Subject: SmZn3S4 ML-estimated Debye temperature Θ_D
Hi, the value is 300 kelvins. Update: NbPbSe2 ML-estimated Debye temperature is 159 K.